a-ZrO2 with an AlSi metal gate, with 2 O/nm² at the interface / ML-DFT-r2SCAN (remark: a learned potential made the glass; this method failed a lab check) / EWF 3.6 eV
SrTh3As4 [Pmmm, orthorhombic] / ML-r2SCAN+rVV10 / incompressibility 88 GPa
AgGaS2(110) [I-42d] with an Y2SiO5(10-1) [C2/c] overlayer / ML-r2SCAN+rVV10 with HSE06 band edges / valence band discontinuity ΔEv (positive if higher in the film) -2.3 eV
Mg5ZnO6 [C2/m, monoclinic], N substitutional on O / ML-DFT-HSE06 (remark: further charges may be stable) / (0/-1) acceptor level above the valence band 2.0 eV